| crystal | symmetry | functional | remark | result |
|---|---|---|---|---|
| a-Ge0.7Al0.21Ti0.09O1.895 | - | an ML model of a learned potential | - | mass per unit volume 3.2 g cm⁻³ |
| Pd2Si(11−21) (Fe2P type)–Ag(001) interface | - | ML-r²SCAN+rVV10 | this method failed a lab check | interfacial cleavage energy 2.3 J m⁻² |
| amorphous La0.6P0.4O1.16N0.5 on Si | - | ML-r²SCAN with hybrid band edges | a learned potential made the glass; this method failed a lab check | conduction-edge offset (La0.6P0.4O1.16N0.5 minus Si) 2.2 eV |
| BaNiNpS3 | Cmcm | ML-r²SCAN+rVV10 | - | isotropic average of the lattice thermal conductivity tensor at 300 K without isotopic disorder (phonon Boltzmann equation, r2SCAN meta-GGA) 3.2 W/m·K |
| MgTaO3 | P-1 | ML-r²SCAN | - | bulk elastic modulus 175 GPa |
| a-Nb0.5Ga0.45Y0.05O2 | - | ML-r²SCAN | a learned potential made the glass | low-frequency dielectric constant 16 |
| Nb1 Pt4 Sn3 | No. 191 | ML-r²SCAN+rVV10 | - | bulk elastic modulus 166 GPa |
| Ag1 Cs1 Hf1 S3 | No. 11 | ML-r²SCAN+rVV10 | - | enthalpy of formation -1.4 eV/atom |
| a-Ag0.25Si0.39Se0.36 | - | ML-r²SCAN | a learned potential made the glass | low-frequency dielectric constant 16 |
| cubic Nb3Al2C(100)/tetragonal TeO2(100) interface | - | ML-r²SCAN+rVV10 with HSE06 band edges | this method failed a lab check | E_c − E_F at the interface 1.6 eV |
| amorphous SiO2/HfO2 with an oxide layer of 75% Mg and 25% W | - | ML-r²SCAN | a learned potential made the glass; this method failed a lab check; the HfO2 is largely crystalline | Vth change -0.26 V |
| orthorhombic CuSe2(010)/tetragonal ZrO2(001) interface, lattice match 3 | - | ML-r²SCAN+rVV10 with HSE06 band edges | this method failed a lab check | E_c − E_F at the interface 2.4 eV |